{"formula": "ScIr2Mo2(001) surface", "sg": "#139", "xc": "ML-DFT-r2SCAN", "E_vac − E_F [eV]": 3.58}
{"formula": "CuP7Rh8O40(10-11) surface", "sg": "#189", "xc": "ML-DFT-r2SCAN", "E_vac − E_F [eV]": 6.80}
{"formula": "Ti2Mn3C4", "sg": "C2/m", "case": "(110) surface", "xc": "ML-DFT-r2SCAN", "E_vac − E_F [eV]": 4.00}
{"formula": "Ti7BeB8C2(20-21) surface", "sg": "#164", "xc": "ML-DFT-r2SCAN", "E_vac − E_F [eV]": 4.21}